crystal; space group; system; theory; adsorption energy of H by HSE06+D4 [eV]
LaSb₃O₉; No. 63; (100) slab; an ML model of the study of adsorption in HSE06+D4 (starting from r²SCAN's structures); -1.70